Crystal  Symmetry  Case  Functional  Remark  Result
GdBrF2  P1  -  ML-DFT (r2SCAN)  -  shear modulus 21 GPa
CsFrSe  P4/nmm  -  ML-r2SCAN+rVV10  -  estimated band-gap energy 2.0 eV
Zn2Ge2As3P  C2  Li on Zn's site, in the growth that favours it most  ML-r2SCAN with HSE06 band edges  further charges may be stable  midgap formation energy 0.2 eV
PtGe₁₅Te₈Se₈  P1, no. 1  Pt(Se) center  ML-hybrid DFT (HSE06)  further charges may be stable  (-1/0) charge transition level above the VBM 0.2 eV
AlMnFrF₆  Imma, no. 74  -  ML-r2SCAN+U and HSE06  -  static dielectric constant 9
NbAg₃O₄  I4̄3m, no. 217  Agᵢ center  ML-hybrid DFT (HSE06)  further charges may be stable  (0/+1) charge transition level above the VBM 2.1 eV
Y2RuAu  P-1  neutral Y vacancy, Y-rich  ML-DFT (PBEsol)  -  energy of formation 3.1 eV
MoSn₂NOF₁₅  Pmn2₁, no. 31  -  ML-r2SCAN+rVV10  -  E_form -2.3 eV per atom